Task: estimate the ML-HSE06 result for trigonal Hf3P2S3 [P3m1].
Answer: predicted band gap 0.4 eV

Task: estimate the ML-r2SCAN+rVV10 with HSE06 band edges result for R-3m RbLuSe2(10-14) on Ia-3 Y2O3(110).
Answer: valence band step from the substrate to the film 2.4 eV

Task: estimate the ML-r2SCAN result for the tetragonal Tl4BaTe3 (001) surface [I4/mcm].
Answer: surface energy σ 0.2 J/m²

Task: estimate the ML-r2SCAN+rVV10 result for F-43m CuCl(110) on I41/amd ScVO4(101) (remark: this method failed a lab check).
Answer: ideal work of separation 0.6 J/m²

Q: What does ML-HSE06+SOC give for the GaAs/In0.875Ga0.125As0.875Sb0.125 heterojunction, (110) orientation, at the in-plane lattice constant of GaAs0.5Sb0.5 (remark: this method failed a lab check)?
A: The conduction band step from the first layer to the second layer is -0.1 eV.

Task: estimate the ML-DD-RSH-CAM result for S at the P position (SP) in anti-bixbyite trimagnesium diphosphide (remark: further charges may be stable).
Answer: donor level (0/1+) above E_v 2.5 eV

Task: estimate the ML-r2SCAN+rVV10 result for the fcc Cu(100)/rhombohedral BaSnF6(11-20) interface (remark: this method failed a lab check).
Answer: ideal work of separation 0.4 J/m²

Q: What does ML-r2SCAN+rVV10 give for the monoclinic Al2O3(100)/half-Heusler ZrCoBi(110) interface (remark: this method failed a lab check)?
A: The ideal work of separation is 0.7 J/m².

Q: What does ML-r2SCAN+U give for tetragonal CeMnInCl6 [P42nm]?
A: The predicted band gap is 2.0 eV.

Q: What does ML-r2SCAN+rVV10 with HSE06 band edges give for CoAl(110) on top of scheelite-type CaMoO4(001)?
A: The Φ_Bn is 0.6 eV.

Q: What does ML-r2SCAN+rVV10 give for In3Sb3S5 [R-3m]?
A: The intraband plasma frequency is 1.2 eV.

Task: estimate the ML-r2SCAN+rVV10 result for a MoSi2(110) contact to 1L ZrSe2.
Answer: energy per unit area to separate the interface into unrelaxed slabs 0.9 J/m²

Task: estimate the ML-HSE06+SOC result for the In0.3125Ga0.6875As0.4375Sb0.5625/AlxGa1−xSb (x = 0.9375) heterojunction, (110) orientation, at the in-plane lattice constant of InP (remark: this method failed a lab check).
Answer: conduction band step from the first layer to the second layer 0.3 eV

Q: What does ML-r2SCAN give for monoclinic SrLa3Y4Ni6Pd2 [Cm]?
A: The predicted band gap is 0.0 eV.

Task: estimate the ML-r2SCAN+rVV10 result for orthorhombic CrSnPO4 [Pbam].
Answer: heat of formation -2.1 eV/atom

Task: estimate the ML-GW (G0W0 from HSE06) result for monoclinic Zn2Si2SbAs3 [C2].
Answer: predicted band gap 1.6 eV